{"formula": "N3H13S2O8", "sg": "Pmmn, no. 59", "xc": "ML-r²SCAN+rVV10", "mean electron mass [m_e]": 0.57}
{"formula": "B18H18O2", "sg": "P-1, no. 2", "xc": "ML-r²SCAN+rVV10", "mean electron mass [m_e]": 4.9}
{"formula": "GaSCl7", "sg": "Pma2, no. 28", "xc": "ML-r²SCAN+rVV10", "mean electron mass [m_e]": 6.6}
{"formula": "TlLaCu2F8", "sg": "I422, no. 97", "xc": "ML-DFT-r2SCAN", "mean electron mass [m_e]": 15.0}
{"formula": "In2UBr6", "sg": "Cm", "xc": "ML-r²SCAN+U+rVV10", "mean electron mass [m_e]": 18.4}
{"formula": "BaHfVO5", "sg": "C2/c, no. 15", "xc": "ML-r²SCAN+U", "mean electron mass [m_e]": 1.86}
{"formula": "B4H3Br3S2", "sg": "P-1, no. 2", "xc": "ML-r²SCAN+rVV10", "mean electron mass [m_e]": 2.28}
{"formula": "Y5Se3S2I3Br2", "sg": "P1", "xc": "ML-r²SCAN+rVV10", "mean electron mass [m_e]": 1.26}